Machine-learning estimates, not calculations

Calculations on the Cd_Al substitutional defect as a nearest neighbour of the Si-on-Al substitution in alpha-Al2O3 [R-3c] with ML-predicted HSE06 yield a binding energy of the 0 complex of 0.63 eV.
With surrogate HSE06, we obtain for Mg replacing a Hf atom paired with a Na_i interstitial in m-HfO2 a binding energy of the neutral pair of 4.78 eV.